Sc3ZnAlS7 [P63], (10-10) surface, from the bulk band edges
functional: ML-HSE
electron affinity: 3.86 eV

CoO₆TeTi [P3̄1c], (21̄1̄2) slab, from the bulk band edges
functional: ML-HSE
electron affinity: 4.57 eV

Mg₉MnO₁₀ [Cmmm], (201) slab, from the bulk band edges
functional: ML-HSE
electron affinity: -0.06 eV

CaCe₄La₂O₁₈Y₄ [P1], (001) slab, from the bulk band edges
functional: ML-r2SCAN+rVV10
electron affinity: 2.62 eV

BO₄V [Cm], (101̄) slab, from the bulk band edges
functional: ML-r²SCAN
electron affinity: 6.13 eV

C₁₈H₃₂O₂₂Y₂ [P1̄], (1̄11) slab, from the bulk band edges
functional: ML-r2SCAN+rVV10
electron affinity: 2.83 eV

GeO₄Se [C2/m], (001) slab, from the bulk band edges
functional: ML-HSE
electron affinity: 3.21 eV

B₉LiO₁₅Sr [R3c], (112̄0) slab, from the bulk band edges
functional: ML-HSE
electron affinity: 1.08 eV

BaGd2ZnO5 [Pnma], (100) surface, from the bulk band edges
functional: ML-HSE
electron affinity: 0.47 eV

B-type terbium(III) oxide, (201̄) slab, from the bulk band edges
functional: ML-r²SCAN
remark: 4f levels left out
electron affinity: 1.98 eV

Ba₃MoO₆ [C2/m], (112̄) slab, from the bulk band edges
functional: ML-r²SCAN
electron affinity: 2.35 eV

magnesium molybdate [I4₁/amd], (101) slab, from the bulk band edges
functional: ML-HSE
electron affinity: 3.08 eV